Rough figures, taken from calculations and perturbed at random

Calculations on interstitial Cu directly beside one Zn atom in place of a host Si atom in silicon with approximate HSE06 yield a fixed-charge binding energy (q = +1) of 0.86 eV.
Calculations on aluminum on the zirconium site paired with chlorine substituting for oxygen in monoclinic ZrO2 with approximate HSE06 yield a binding energy (positive if they attract) (Al_Zr(-1) + Cl_O(0) → Al_Zr–Cl_O(-1)) of 1.29 eV.
Calculations on a complex of an In atom occupying a Hf site and Nb substituting for Hf in monoclinic HfO2 with approximate HSE06 yield a fixed-charge binding energy for In_Hf(-1) + Nb_Hf(+1) → In_Hf–Nb_Hf(0) of 0.48 eV.
Calculations on S substituting for C beside B substituting for Si in 4H-SiC with approximate HSE06 yield a ε(+1/0) above the valence band maximum of 2.95 eV.
Calculations on a complex of silicon in place of one gallium atom and tin at a gallium site in wurtzite GaN (P63mc) with approximate HSE06 (remark: at or just beyond a band edge in HSE06) yield a ε(+2/0) − E_V of 3.03 eV.
With approximate HSE06, we obtain for lanthanum at a zirconium site in Hf0.5Zr0.5O2 in hafnia's polar orthorhombic form, with Hf and Zr in alternate (001) planes a 0/-1 level relative to the VBM of 0.77 eV.
With approximate HSE06, we obtain for a complex of aluminum on the silicon site and hafnium replacing a silicon atom in β-Si3N4 (remark: some electrons of Al_Si–Hf_Si(-2) may be the host's own; some electrons of Al_Si–Hf_Si(-3) may be the host's own) a -2/-3 charge-state transition energy above the VBM of 5.33 eV.
Calculations on the Mg_Al-Si_Al pair in θ-Al2O3 with approximate HSE06 yield a binding energy (positive if they attract) (Fermi level at mid-gap) of 0.5 eV.
Calculations on vacancy-mediated F_N (V_N partner) [+3] in BN (F-43m) (zinc-blende) with approximate r2SCAN (remark: The guest and the vacancy have formal charges of one sign, so they may repel, and be kept together only by the definition) yield an activation energy for migration (in all three dimensions) of 5.98 eV.